Surrogate-model predictions

| compound | space group | system | theory | migration barrier [eV] |
|---|---|---|---|---|
| SnO | P4/nmm | migration of the Co interstitial, tetragonal, q = +2 | ML-predicted HSE06 hybrid DFT | 0.63 |
| SiC | F4̄3m | migration of the Fe interstitial, 3C, q = +3 | surrogate HSE06 hybrid DFT | 3.1 |
| AlAs | F-43m | B migration by the interstitial mechanism, zinc-blende, charge 0 | ML-HSE06 hybrid DFT | 1.21 |
| BeO | P6₃mc | migration of the P interstitial, wurtzite, q = +1 | ML-predicted HSE06 hybrid DFT | 1.58 |
| SrTiO₃ | I4/mcm | migration of the F interstitial, tetragonal, q = +1 | ML-estimated HSE06 hybrid DFT | 2.15 |
| BN | F-43m | I migration by the interstitial mechanism, zinc-blende, charge +3 | surrogate r2SCAN meta-GGA | 3.83 |
| GeO2 | P42/mnm | I migration by the vacancy mechanism, rutile, on O's site, paired with a vacancy of O, charge +3 | estimated r2SCAN meta-GGA | 2.76 |
| MoS₂ | P6₃/mmc | migration of the Sb interstitial, bulk 2H, q = +1 | surrogate r2SCAN meta-GGA | 0.98 |
| Ni | Fm3̄m | F–vacancy pair moving on the Ni sublattice, fcc | surrogate r2SCAN meta-GGA | 0.92 |
| TiO₂ | I4₁/amd | F–vacancy pair moving on the O sublattice, anatase, q = +3 | surrogate r2SCAN meta-GGA | 1.35 |
| ZnTe | F4̄3m | migration of the Al interstitial, zinc-blende, q = +1 | estimated r2SCAN meta-GGA | 0.97 |
| AlN | P63mc | P migration by the interstitial mechanism, wurtzite, charge +3 | surrogate r2SCAN meta-GGA | 1.55 |